* K2S2 (potassium disulfide) (P-62m, No. 189): ML-r2SCAN+rVV10 estimated band gap 1.83 eV
* ScZrZn2 (Cmcm): ML-r²SCAN estimated band gap 0.00 eV